At the ML-r2SCAN+rVV10 level, TiTeSe$_2$O$_8$ (C2/c, #15) shows a gap slope with pressure of -16 meV/GPa.
According to ML-r²SCAN, Ca$_2$AsN$_3$ (C2/c, #15) has a minimum lattice thermal conductivity of 1.34 W/(m K).
At the ML-r²SCAN level, a (111) slab of Dy$_3$CaN (Pm$\bar{3}$m, #221) shows a tensile surface stress averaged over directions of 0.25 N/m.
According to ML-r2SCAN with HSE06 band edges, Li-site Ce in Li$_3$BS$_3$ (Pnma, #62) (in the growth that favours it most) (remark: further charges may be stable) has a formation energy with Fermi level at valence band top (charge +1) of 0.98 eV.
According to ML-r2SCAN+U, Mn$_3$(PO$_4$)$_2$ (P2$_1$/c, #14) has an electron density of states mass of 0.46 m_e.
According to ML-r2SCAN+U shifted to the HSE06 gap, CoGeIrSe6 (C2) has a refractive index at 589 nm (along c) of 3.90.
According to ML-r²SCAN, RuRh$_5$Pt$_2$ (Immm, #71) has a unscreened plasma energy of free electrons of 7.32 eV.
According to ML-r²SCAN, Co$_3$Cu$_3$Ir$_3$Rh$_3$W$_4$ (Amm2, #38) has a mean sound speed of 3.11 km/s.
According to ML-r²SCAN, BiRuTi (P21/c) has an elastic constant (C44) of 39.6 GPa.
At the ML-r²SCAN level, YbIrC2 (Amm2) shows a magnetic moment of 0.000 μB per atom.
At the ML-r2SCAN shifted to the HSE06 gap level, RbAgCr2O7 (Pnma) shows an onset of direct absorption at 1 per μm of 2.73 eV.
According to ML-r2SCAN+rVV10, orthorhombic CrB$_4$ (001) with a cubic ThTe (100) overlayer has a shortest distance across of 2.50 Å.
At the ML-r2SCAN shifted to the HSE06 gap+SOC level, Rb$_2$Sn$_2$BiSb (P4mm, #99) shows a birefringence at 589 nm of 0.86.
At the ML-r2SCAN+SOC level, AcMgGeH (R-3m) shows a valence spin splitting coefficient α of 0.0000 eV Å.
At the ML-r²SCAN level, Ir$_5$Zn$_4$Sn (P4/mmm, #123) shows a predicted band gap with spin-orbit coupling of 0.00 eV.
At the ML-HSE level, Na4CoNi3Sn2O10 (P21/m) shows a birefringence of 0.179.